Within ML-r2SCAN, orthorhombic BaZn2Al5 (Immm) is found to have a real part of the relative permittivity at 633 nm of -5.
Ti3NbO8 (C2/m) was studied in ML-r2SCAN+U, where its modulus of elasticity equals 277 GPa.
tetragonal ordered Hg0.5Zn0.5Te (I-42d) (at a temperature of 300 K) was studied in ML-r2SCAN, where its lattice thermal conductivity along the c axis equals 1.0 W/(m K).
the junction between MgTe and CdSe0.375Te0.625, pseudomorphic on CdTe(001) was studied in ML-HSE06 + SOC, where its estimated E_g(second layer) equals 1.0 eV.
Within ML-r2SCAN, Lu2Te2S (P-3m1) is found to have a widest phononic band gap of 39 cm^-1.
trigonal Al2TeO6 (P-31m) was studied in ML-DD-r2SCANH with spin-orbit coupling, where its offset of the lowest direct gap above the band gap computed with DD-r²SCANH equals 0.02 eV.
Within ML-r2SCAN shifted to the HSE06 gap, orthorhombic CdZn4Te4S (Imm2) is found to have an optical absorption edge at 10 μm⁻¹ (direct transitions only) of 3.2 eV.
Within ML-HSE06 + SOC, the junction between In0.5Ga0.5Sb and GaAs0.1875Sb0.8125, pseudomorphic on In0.3125Al0.6875Sb(001) is found to have an estimated E_g(second layer) of 0.20 eV.